Formula, Space group, Method, Remark, Top optical phonon [cm⁻¹]
Mg2InNbO6, R3, ML-r²SCAN, without LO-TO splitting, 756